{"compound": "stack of two MnPS3 monolayers", "method": "ML-r2SCAN+rVV10", "remark": "this method failed a lab check", "ideal work of separation [J m⁻²]": 0.247}
{"compound": "stack of two SiF4 monolayers", "method": "ML-r2SCAN+rVV10", "remark": "this method failed a lab check", "ideal work of separation [J m⁻²]": 0.198}
{"compound": "stack of two HgTl2Se4 monolayers", "method": "ML-r2SCAN+rVV10", "remark": "this method failed a lab check", "ideal work of separation [J m⁻²]": 0.359}
{"compound": "stack of two ZrSeS monolayers", "method": "ML-r2SCAN+rVV10", "remark": "this method failed a lab check", "ideal work of separation [J m⁻²]": 0.278}
{"compound": "stack of two CuBiP2Se6 monolayers", "method": "ML-r2SCAN+rVV10", "remark": "this method failed a lab check", "ideal work of separation [J m⁻²]": 0.271}
{"compound": "bilayer HfNbS4", "method": "ML-r2SCAN+rVV10", "remark": "this method failed a lab check", "ideal work of separation [J m⁻²]": 0.325}
{"compound": "stack of two Nb2PdS6 monolayers", "method": "ML-r2SCAN+rVV10", "remark": "this method failed a lab check", "ideal work of separation [J m⁻²]": 0.350}
{"compound": "stack of two PI3 monolayers", "method": "ML-r2SCAN+rVV10", "remark": "this method failed a lab check", "ideal work of separation [J m⁻²]": 0.202}
{"compound": "stack of two WO3 monolayers", "method": "ML-r2SCAN+rVV10", "remark": "this method failed a lab check", "ideal work of separation [J m⁻²]": 0.423}
{"compound": "stack of two NbAuSe4 monolayers", "method": "ML-r2SCAN+rVV10", "remark": "this method failed a lab check", "ideal work of separation [J m⁻²]": 0.328}
{"compound": "stack of two PtTe monolayers", "method": "ML-r2SCAN+rVV10", "remark": "this method failed a lab check", "ideal work of separation [J m⁻²]": 0.712}
{"compound": "stack of two MnCoTe4 monolayers", "method": "ML-r2SCAN+rVV10", "remark": "this method failed a lab check", "ideal work of separation [J m⁻²]": 0.512}
{"compound": "bilayer CaAgP2Se6", "method": "ML-r2SCAN+rVV10", "remark": "this method failed a lab check", "ideal work of separation [J m⁻²]": 0.255}
{"compound": "stack of two Ta4Co2PdS12 monolayers", "method": "ML-r2SCAN+rVV10", "remark": "this method failed a lab check", "ideal work of separation [J m⁻²]": 0.337}
{"compound": "stack of two MoAg2S4 monolayers", "method": "ML-r2SCAN+rVV10", "remark": "this method failed a lab check", "ideal work of separation [J m⁻²]": 0.247}
{"compound": "stack of two Pt6LiI6 monolayers", "method": "ML-r2SCAN+rVV10", "remark": "this method failed a lab check", "ideal work of separation [J m⁻²]": 0.360}